Surrogate-model predictions for real and hypothetical materials.

Within ML-r²SCAN, RuO2 on a β-Ga2O3(001) substrate is found to have an interface energy of 1.56 J/m².
the interface between Be(0001) and Zr-terminated Zr2SnC(0001) (211 MAX type) was studied in ML-r2SCAN+rVV10 (remark: this method failed a lab check), where its work of separation equals 4.05 J/m².
Gallium dissolved at low concentration in Sn (I4_1/amd) was studied in ML-r²SCAN, where its heat of solution from its element equals 0.26 eV.
SrV2O5 (Cmcm) was studied in ML-HSE06, on the structure from r2SCAN+U, where its electronic permittivity in HSE06 equals 3.50.
The (010) face of InO(OH) (Pmn2_1) was studied in ML-r²SCAN, where its surface energy equals 0.79 J/m2.
GaTiV3Se8 (R3m) was studied in ML-GW (G0W0 from r2SCAN), where its estimated band gap equals 0.49 eV.
Sr3SnTa2O9 (P-3m1) was studied in ML-r²SCAN, where its shear modulus equals 43.6 GPa.
Within ML-r²SCAN, Sr4Ge3FeO12 (Im-3m) is found to have a shear modulus of 111 GPa.
Within ML-r²SCAN, Nb3FeN(110) (Cmcm) is found to have a surface energy of 2.61 J/m2.
MgO2 (P63mc) was studied in ML-r2SCAN+U and r2SCAN+U+rVV10, where its static dielectric constant equals 6.41.
Within ML-r²SCAN, Si2Rh2Bi (Immm) is found to have a shear modulus of 41.9 GPa.
Within ML-r2SCAN+U+rVV10, MgPdF6 (P-31c) is found to have a formation energy of -2.34 eV/atom.
Within ML-r²SCAN, the (11-1) surface of Y16Sc7AlCr8O48 (C2/c) is found to have an ionization energy of 4.35 eV.
Y2HfGe4Se9(01-1) (P-1) was studied in ML-r2SCAN+rVV10, where its ionization energy equals 5.28 eV.
the In0.125Ga0.875As/AlAs0.3125P0.625Sb0.0625 interface on a (110) InP substrate was studied in ML-HSE06 + SOC (remark: this method failed a lab check), where its hole barrier from the first layer into the second equals 0.49 eV.
Within ML-r²SCAN, BaAu2O4 (I-4) is found to have a static dielectric constant of 9.7.